Machine-learning estimates, not calculations

[ML-r²SCAN+rVV10] PrH2(110) [Fm-3m] on an As(0001) [R-3m] substrate: work of separation = 1.01 J/m²
[ML-r²SCAN+rVV10] Fddd TiSi2(001) on P63/mmc Tm(0001): work of separation = 3.17 J/m²
[ML-r²SCAN+rVV10] YSi(111) [Cmcm] on a NaBr(110) [Fm-3m] substrate (remark: this method failed a lab check: work of separation): work of separation = 0.54 J/m²
[ML-r²SCAN+rVV10] Im-3m Fe(110) on P-3m1 Er2O2Se(0001) (remark: this method failed a lab check: work of separation): work of separation = 1.76 J/m²
[ML-r²SCAN+rVV10] Ta2N(11-2-1) [P-31m] on a Ta(100) [Im-3m] substrate: work of separation = 4.26 J/m²
[ML-r²SCAN+rVV10] GaSb(111)B [F-43m] on a LiI(111) [Fm-3m] substrate: work of separation = 0.42 J/m²
[ML-r²SCAN+rVV10] SrSn2As2(0001) [R-3m] on a Pd4S(001) [P-42_1c] substrate: work of separation = 2.33 J/m²
[ML-r²SCAN+rVV10] Al(110) [Fm-3m] on a CaO(100) [Fm-3m] substrate (remark: this method failed a lab check: work of separation): work of separation = 0.86 J/m²
[ML-r²SCAN+rVV10] CoSn(20-21) [P6/mmm] on a ScB2(0001) [P6/mmm] substrate: work of separation = 3.55 J/m²
[ML-r²SCAN+rVV10] P-3m1 Sb2Te(0001) on R-3m NaN3(01-12) (remark: this method failed a lab check: work of separation): work of separation = 0.23 J/m²
[ML-r²SCAN+rVV10] Fm-3m Cu(111) on R-3 CrGeTe3(0001) (remark: this method failed a lab check: work of separation): work of separation = 0.94 J/m²
[ML-r²SCAN+rVV10] I4/m Ti5Te4(110) on Fm-3m Co2MnSn(111): work of separation = 2.32 J/m²
[ML-r²SCAN+rVV10] P6/mmm ScB2(10-11) on Im-3m Cr(100): work of separation = 3.52 J/m²
[ML-r²SCAN+rVV10] Pd3S(001) [Cmcm] on a La2Zr2O7(110) [Fd-3m] substrate (remark: this method failed a lab check: work of separation): work of separation = 0.87 J/m²
[ML-r²SCAN+rVV10] Fm-3m LaTe(100) on R-3c FeBO3(10-14) (remark: this method failed a lab check: work of separation): work of separation = 1.36 J/m²
[ML-r²SCAN+rVV10] Ca(110) [Fm-3m] on an YSi2(10-11) [P6/mmm] substrate: work of separation = 1.53 J/m²